{"compound": "Ca2OSe", "space_group": "P21/c", "method": "ML-r²SCAN", "linear birefringence": 0.037}
{"compound": "K₂Zn₃Se₄", "space_group": "#72", "method": "ML-r2SCAN, of the electrons alone, at long wavelengths", "linear birefringence": 0.150}
{"compound": "RbErCl₄", "space_group": "#13", "method": "ML-r2SCAN and r2SCAN+rVV10", "linear birefringence": 0.041}
{"compound": "Sr₆SiSn₂O₁₂", "space_group": "#8", "method": "ML-HSE", "linear birefringence": 0.013}
{"compound": "CaCd₃F₈", "space_group": "#221", "method": "ML-HSE", "linear birefringence": 0.000}
{"compound": "Sr₄OSe₃", "space_group": "#166", "method": "ML-HSE", "linear birefringence": 0.011}
{"compound": "KRbNa₃P₃O₁₀", "space_group": "#6", "method": "ML-HSE", "linear birefringence": 0.011}
{"compound": "KV₃Ag₂H₁₂F₆", "space_group": "#132", "method": "ML-HSE", "linear birefringence": 0.046}
{"compound": "MgZnP₂Se₆", "space_group": "#4", "method": "ML-r²SCAN", "linear birefringence": 0.425}
{"compound": "Cs₇Ca₇HfN₆₅", "space_group": "#12", "method": "ML-HSE", "linear birefringence": 0.201}
{"compound": "Y₂TeS₂", "space_group": "#71", "method": "ML-HSE", "linear birefringence": 0.244}
{"compound": "SrCa₂PbSe₄", "space_group": "#10", "method": "ML-r2SCAN and r2SCAN+rVV10", "linear birefringence": 0.073}
{"compound": "Cu₃In₂DyO₆", "space_group": "#5", "method": "ML-r2SCAN, of the electrons alone, at long wavelengths", "linear birefringence": 0.130}
{"compound": "GaNbO₄", "space_group": "#12", "method": "ML-r2SCANh, of the electrons alone, at long wavelengths", "linear birefringence": 0.100}
{"compound": "NaVZn₂PHO₈", "space_group": "#2", "method": "ML-HSE", "linear birefringence": 0.052}
{"compound": "PtTi₅O₁₂", "space_group": "#18", "method": "ML-HSE", "linear birefringence": 0.137}
{"compound": "HgWO₄", "space_group": "#2", "method": "ML-HSE", "linear birefringence": 0.218}
{"compound": "La2MnSiS6", "space_group": "P21/c", "method": "ML-r2SCAN+U and HSE06", "linear birefringence": 0.032}
{"compound": "Mn₂ZrO₄", "space_group": "#91", "method": "ML-r2SCANh, of the electrons alone, at long wavelengths", "linear birefringence": 0.009}
{"compound": "Bi₆ZnO₄(AsO₄)₄", "space_group": "#2", "method": "ML-r2SCAN and HSE06", "linear birefringence": 0.074}
{"compound": "AlTlCr4Cu2S9", "space_group": "F-43m", "method": "ML-HSE", "linear birefringence": 0.000}
{"compound": "LaCsOTe", "space_group": "#129", "method": "ML-HSE", "linear birefringence": 0.177}
{"compound": "BaSn(PO₄)₂", "space_group": "#15", "method": "ML-HSE", "linear birefringence": 0.027}
{"compound": "Pb₄SBr₆", "space_group": "#44", "method": "ML-HSE", "linear birefringence": 0.130}
{"compound": "Sr2InSbO6", "space_group": "P21/c", "method": "ML-HSE", "linear birefringence": 0.009}
{"compound": "Mg₂Gd₃VS₈", "space_group": "#166", "method": "ML-r2SCAN and HSE06", "linear birefringence": 0.064}
{"compound": "ZnBeS2", "space_group": "Pmn21", "method": "ML-r2SCAN and r2SCAN+rVV10", "linear birefringence": 0.047}
{"compound": "Y₃Li₃Bi₄", "space_group": "#220", "method": "ML-r2SCAN and r2SCAN+rVV10", "linear birefringence": 0.000}
{"compound": "CaIn₂ZrO₆", "space_group": "#146", "method": "ML-HSE", "linear birefringence": 0.060}
{"compound": "Mg2S2Se6", "space_group": "C2/m", "method": "ML-HSE", "linear birefringence": 0.707}
{"compound": "HoZnPO", "space_group": "#186", "method": "ML-HSE", "linear birefringence": 0.219}
{"compound": "In₂MoO₄(TeO₃)₂", "space_group": "#14", "method": "ML-r2SCAN+rVV10 and HSE06", "linear birefringence": 0.144}